Estimated by a model fitted to DFT

{"formula": "alpha-Al2O3", "sg": "R-3c", "case": "B on Al's site next to Si on Al's site", "xc": "ML-estimated HSE06", "remark": "shallow levels aren't counted", "ε(+1/-1) referenced to the valence band edge [eV]": 6.44}